# Values estimated by a neural network for real and hypothetical materials

Crystal	Symmetry	System	Method	Remark	Result
KAgSrTe2 (001) surface	Pnma, #62	-	ML-r2SCAN+rVV10	-	surface energy per unit area 0.44 J/m2
Cu3Au(111)/MgO(001) (rock salt structure) interface	-	-	ML-r2SCAN+rVV10 with HSE06 band edges	-	n-type Schottky barrier 3.89 eV
amorphous Si88Zn12 oxide	-	-	ML-r2SCAN+rVV10	a learned potential made the glass	mass density (ρ) 2.44 g/cc
Sr2CaWN4	Pmn21	-	ML-r2SCAN meta-GGA	-	conduction-band effective mass 1.05 m0
amorphous Al69Lu16La15 oxide	-	-	ML-r2SCAN with HSE06's shift	a learned potential made the glass; this method failed a lab check	estimated Tauc gap energy ET 6.02 eV
Y4Hf3O12	P-1, #2	Zr_Y defect, at the chemical potential limit most favorable to the defect	ML-r2SCAN with HSE06 band edges	further charges may be stable	defect formation enthalpy with the Fermi energy at midgap -1.21 eV
Sm2HfN2	Amm2	-	ML-DFT (PBEsol)	-	ρ(300 K) 40.9 uOhm cm
Sb(0001)/BP(110) (zinc blende structure) interface	-	-	ML-r2SCAN+rVV10 with HSE06 band edges	-	n-type Schottky barrier 1.09 eV
Ca3AsP	C2/c, #15	-	ML-HSE06 hybrid DFT	-	estimated band gap 1.84 eV
HgxMg1−xS (x = 0.0625)/ZnSe heterojunction, pseudomorphic on ZnSe(001)	-	-	ML-HSE06+SOC	this method failed a lab check	valence band step from ZnSe to Hg0.0625Mg0.9375S -1.36 eV
Sc3NbB6 (111) surface	Amm2, #38	-	ML-r2SCAN meta-GGA	-	E_ads of CO (r2SCAN) -2.63 eV
FrRa2Co2F9	R3m, #160	-	ML-HSE06 hybrid DFT	-	estimated band gap 5.12 eV